Estimates, from a fitted model

For each compound: ML-estimated enthalpy of formation [eV/atom]; ML-estimated Debye temperature [kelvin]; ML-estimated shear modulus [gigapascals]; ML-estimated Vickers hardness [GPa]; ML-estimated highest zone-centre phonon frequency [cm⁻¹]
PbRb2O2 (P-1) = -1.4 163 11.2 1.52 480
Si2Rh = -0.50 391 49.0 9.0 350
CdBi = 0.01 119 13.2 0.80 110
NbAl1.2Cu0.8 = -0.40 435 88 9.6 420
MgSrC2O6 = -2.4 492 40.4 3.76 1500
La3ClO8 = -2.7 344 34.3 3.57 940
O7SmSn2Y = -2.9 511 92 12.4 750
Tl3Rh = -0.07 138 19.9 1.33 170
OCl2 = 0.02 158 5.2 0.91 850
V21Se8 = -0.50 448 82 7.5 340
BaO6 = -0.8 221 10.2 1.66 1400
Cu2MnY = -0.17 276 34.1 3.37 210
AgCO = -0.33 232 17.4 2.48 1800
Bi6Sr4O13 = -2.0 234 24.2 3.27 620
Co3B2Br12 = -0.66 137 6.8 1.39 650
LaKH4 = -0.51 303 18.0 1.85 1200
AgTeIO = -0.49 127 10.7 1.21 610
Al13Au2 = -0.19 376 40.8 3.30 340
Ag2TiF6 = -2.5 196 10.2 1.71 640
CoCsTe4 = -0.43 142 10.6 1.54 230
H7IO7 = -0.71 301 10.7 0.77 2900
Ni17Ge4 = -0.23 390 72 4.09 290
YbH3O3 = -2.1 417 38.2 5.1 3000
ZnI = -0.62 140 9.2 0.382 240